Estimated by a model fitted to DFT

monoclinic HfO2 (space group P21/c), Cr interstitial next to interstitial Li by ML-estimated HSE06 => binding energy with pair and constituents neutral 1.11 eV